Estimated by a model fitted to DFT

TaN(112̄0) (P6̄m2)/CsCl-type YbPd(110) interface | ML-predicted r2SCAN+rVV10 | work of separation per unit area 2.8 J/m^2